Estimates, from a fitted model

# ML-estimated shear modulus [GPa]; ML-estimated volume per atom [Å³]; ML-estimated formation enthalpy [eV per atom]; ML-estimated bulk modulus K [GPa]
Si$_{0.94}$Al$_{0.06}$O$_{1.984}$H$_{0.019}$ | 47 13.1 -3.11 69
GaSi3Se2 (P6/mmm) | 23 23 -0.48 33
Fe$_{0.2}$Cr$_{0.8}$C$_{0.994}$ | 150 8.6 -0.07 280
Au$_{3}$SmO$_{6}$ | 50 13.5 -1.12 140
Sc$_{2}$Se$_{3}$ | 34 24 -1.91 56
Ni2GeBr | 22 16.7 -0.43 56
Ti2BC0.61N0.39 | 180 10.4 -1.15 220
MgCLi$_{2}$ | 52 11.8 -0.07 61